Machine-learning estimates, not calculations

{"compound": "SiC", "system": "Cl substituting Si and migrating via a Si vacancy carrying total charge +2, 3C", "method": "estimated r2SCAN", "migration barrier [eV]": 5.58}